Estimates for ideal, clean interfaces

cubic Mo(100) on a rhombohedral ZnPtF6(12-32) substrate by ML-predicted r2SCAN+rVV10 (remark: this method failed a lab check: work of separation) => work of separation W_sep 3.9 J/m^2
tetragonal CrO2(110) on a tetragonal TiAl(001) substrate by ML-predicted r2SCAN+rVV10 => work of separation W_sep 5.4 J/m^2
hexagonal NbSe2(0001) on a cubic NdS(100) substrate by ML-predicted r2SCAN+rVV10 => work of separation W_sep 1.3 J/m^2
hexagonal CaIn2P2(0001) on a rhombohedral BaSiF6(11-20) substrate by ML-predicted r2SCAN+rVV10 => work of separation W_sep 0.4 J/m^2
P-6m2 NbN(10-12) on C2/c CaGa4O7(100) by ML-predicted r2SCAN+rVV10 (remark: this method failed a lab check: work of separation) => work of separation W_sep 2.9 J/m^2
cubic InP(100) on a cubic BeTe(110) substrate by ML-predicted r2SCAN+rVV10 => work of separation W_sep 1 J/m^2
hexagonal Nb5N6(0001) on a tetragonal SrGa4(112) substrate by ML-predicted r2SCAN+rVV10 => work of separation W_sep 1.9 J/m^2
Pbcn V2C(111) on Pm-3m PrCd(100) by ML-predicted r2SCAN+rVV10 => work of separation W_sep 3.2 J/m^2
Pt(001) bonded to Al2SiO5(001) by ML-predicted r2SCAN+rVV10 (remark: this method failed a lab check: a work of adhesion's change between two substrates) => work of separation W_sep 1 J/m^2
hexagonal Ta2GaC(0001) on a tetragonal ZrAl3(101) substrate by ML-predicted r2SCAN+rVV10 => work of separation W_sep 4 J/m^2
P-31c Ti6O(0001) on P3112 V6C5(0001) by ML-predicted r2SCAN+rVV10 => work of separation W_sep 6.6 J/m^2
hexagonal BaAg5(0001) on a rhombohedral AlF3(10-11) substrate by ML-predicted r2SCAN+rVV10 (remark: this method failed a lab check: work of separation) => work of separation W_sep 0.7 J/m^2